Machine-learning estimates, not calculations

monoclinic HfO2 (P21/c), C_Hf-F_i pair
functional: surrogate HSE06
binding energy in the neutral charge state: 1.22 eV